ML estimates for real and hypothetical materials

ML-r2SCAN+rVV10 gives the (40-1) surface of Cd2CuP2 (C2/m) a vacuum work function of 4.60 eV.
ML-HSE06 gives non-crystalline Ge0.59Al0.41O1.24N0.37 (remark: a learned potential made the glass) an estimated band gap E_g including band-tail states of 3.82 eV.
ML-r2SCAN gives the (10-1) surface of SrBaO2 (Cm, no. 8) a surface energy of 0.48 J m⁻².
ML-r2SCAN predicts that Pd2CuCa (Cmcm, no. 63) has an elastic shear modulus of 33.5 GPa.
ML-HSE06 gives the Zr self-interstitial (Zr_i) in Zr2SiN4 (P2_12_12_1, no. 19) (remark: further charges may be stable) a (0/1+) CTL above the VBM of 2.59 eV.
ML-r2SCAN gives In2P2C3 (Pmm2) a mean linear CTE at 300 K of 8.0 10⁻⁶/K.
ML-r2SCAN+rVV10 predicts that amorphous La52Al26H22 oxide (remark: a learned potential made the glass) has a formation energy per atom of -3.32 eV per atom.
ML-r2SCAN gives PaRb3KF9 (Cm, no. 8) (remark: without LO-TO splitting) a maximum zone-center phonon frequency (no LO-TO splitting) of 506 1/cm.
ML-r2SCAN gives the B_Y + Y_B antisite pair in Y3Ta5B (P6_3/mcm, no. 193) (charge: 0) a swap energy ΔE_swap for two nearby atoms of 4.18 eV.
ML-r2SCAN predicts that the (130) surface of PdSnNiSc (P4/m, no. 83) has a vacuum work function of 3.99 eV.
ML-r2SCAN+rVV10 predicts that the (31-2) surface of AuAgLa (C2/m, no. 12) has a surface energy of 1.04 J m⁻².
an ML model of a dielectric-dependent hybrid + spin-orbit coupling predicts that β-Al1.25Ga0.75O3/β-Al0.75Ga1.25O3 on β-Ga2O3(001) (remark: this method failed a lab check) has a valence band offset of β-Al1.25Ga0.75O3 with respect to β-Al0.75Ga1.25O3 of -0.14 eV.